ML-r²SCAN gives an isolated La solute atom in cubic Fe (iron) in #229 a heat of solution ΔH_sol from the pure element of 3.83 eV.